Within ML-r2SCAN meta-GGA, the (001) facet of In3Zn2La2 in Cmcm is found to have an electron work function of 3.70 eV.
Within ML-r2SCAN meta-GGA, the (11-3) facet of Pd3NdSb2 in C2/m is found to have an electron work function of 4.26 eV.
The (42-1) facet of Pt8Rh2Zr in C2/m was studied in ML-r2SCAN meta-GGA, where its electron work function equals 5.19 eV.
The (001) surface of BaSrB4C4 in P4/mbm was studied in ML-r2SCAN meta-GGA, where its electron work function equals 1.85 eV.